Calculated results with some random noise added

crystal & space group & system & method & remark & Em in the (0 0 1) plane [eV] \\
\hline
hexagonal WS2 & P6_3/mmc, no. 194 & hafnium diffusing interstitially, bulk 2H, charge state 0 & approximate HSE06 hybrid DFT & In r2SCAN a form with the displaced host atom further from the guest, or the host further rearranged, lies up to 0.2 eV below the lowest compact form; If the spin changes on the way, to 2 unpaired electrons, the barrier in r2SCAN could be as low as 0.64 eV; If the spin changes on the way, to 2 unpaired electrons, the barrier in HSE06 could be as low as 0.69 eV & 0.8 \\